ML estimates for materials that may not exist

When Bi2Ge3S6 (R3m, no. 160) is calculated with ML-r2SCAN+rVV10 (remark: without LO-TO splitting), the highest zone-center phonon frequency is 315 cm⁻¹.

We ran ML-r2SCAN+U on h-FeYO3 (P63/mmc, no. 194) (remark: without LO-TO splitting) and found that its highest zone-center phonon frequency is 713 cm⁻¹.

We ran ML-r2SCAN+U on V2NiO8 (C2/c, no. 15) (remark: without LO-TO splitting) and found that its highest zone-center phonon frequency is 1301 cm⁻¹.

When TlLuNa3P3O12 (C2/m, no. 12) is calculated with ML-r2SCAN (remark: without LO-TO splitting), the highest zone-center phonon frequency is 1179 cm⁻¹.